Approximate values from a learned model for known or invented materials

We ran an ML model of a dielectric-dependent hybrid+SOC on NaSbO3/SrHfO3 on YLuO3(001) (remark: this method failed a lab check) and found that its conduction-band offset (SrHfO3 minus NaSbO3) is 3.83 eV.